# Estimates from a network trained on simulations for known or invented materials

[ML-r2SCAN] Zn2In3Ni9Pd4 in P4/mmm: shear modulus = 59 GPa
[ML-PBEsol] Ba₂CoN (barium cobalt nitride) in I4/mcm, #140: shear modulus = 17.5 GPa